Estimates, from a fitted model

For each compound: ML-estimated formation enthalpy [eV per atom]; ML-estimated volume per atom [Å³]; ML-estimated bulk modulus [GPa]; ML-estimated Debye temperature Θ_D [K]
I2Pt: -0.16, 32, 22, 120
Mn3S2O5F8: -2.22, 13.3, 38, 319
Ge0.393Si0.5894Te (Fm-3m): -0.17, 28, 32, 206
Fe2.3Ge0.7O4: -1.72, 10.6, 170, 498
Ca3P2: -1.28, 27, 48, 364
Ge0.1ZrSi0.9: -0.99, 17.6, 140, 512
AsGe2 (P63/mmc): -0.05, 22, 46, 284
Ag4PF9: -1.88, 14.1, 45, 183
Cs3AlSe3: -1.44, 39, 15, 126
TiInCo2: -0.35, 13.9, 160, 391
cesium dibromoiodate(I) (CsIBr2): -1.17, 39, 9, 103
Pt0.75Ir0.25: 0.06, 14.7, 290, 271
AuCo2: 0.09, 13.1, 170, 291
CaLaO3: -3.31, 15.3, 110, 404
Y1.5Ho0.5Rh3.5S2: -1.11, 17.1, 140, 294
Nd5Sb3: -1.13, 30, 62, 214
NaB2Br7: -0.87, 30, 9, 125
DyYSe3: -2.12, 25, 67, 239
CdPt: -0.38, 16.6, 150, 232
HoCd: -0.40, 25, 62, 216
Te4Br2O15: -0.67, 15.2, 38, 269
Pr2Fe2Sn: -0.36, 23, 65, 228
FeSb: -0.08, 17.7, 80, 315
ErB2Ni: -0.63, 11.5, 170, 504
KZnGaF6: -2.93, 13.5, 54, 359
RbBrCl4 (I4/mcm): -0.83, 31, 10, 134
Ti5In3: -0.25, 19.0, 100, 294
YGe3: -0.53, 19.8, 78, 326
Cu2PClO3: -1.49, 14.1, 50, 285
In6PtO11: -1.70, 12.1, 200, 403
PrSCl: -2.56, 24, 66, 280
Ag2S3: -0.08, 21, 32, 180